Estimates from a network trained on simulations for possibly hypothetical materials (not calculations):

the triclinic CaGd2Zn2B4F24(010) surface (P-1) (from the bulk band edges) was studied in ML-HSE06 hybrid DFT, where its VBM depth below vacuum equals 11.10 eV.